Estimates, from a fitted model

Each compound, then its ML-estimated electron affinity [eV]
CsTeCl3: 3.39
Ca0.5Hg0.5Te: 4.00
BaSiAg2Te4: 3.87
FeNaSbF9: 5.28
W0.1Mo0.9Se2: 4.01
Sr5C2N6: 0.94
SnRbCl3: 2.70
BiPB2: 4.57